Values estimated by a neural network for possibly hypothetical materials (not calculations):

non-crystalline Ga0.12Ge0.16Se0.66S0.06 | ML-r2SCAN+D3 (remark: a learned potential made the glass) | energy of formation -0.24 eV atom⁻¹